Surrogate-model predictions

{"compound": "wurtzite GaN", "system": "Fe atom at an interstitial site beside Si replacing a N atom", "method": "ML-predicted HSE06", "energy released by the reaction Si_N(-1) + Fe_i(+1) → Si_N–Fe_i(0) [eV]": 1.08}
{"compound": "α-quartz SiO2", "system": "first-neighbour pair formed by Na at an interstitial site and Fe at a site normally held by Si", "method": "ML-predicted HSE06", "charge-neutral pair binding energy [eV]": 6.43}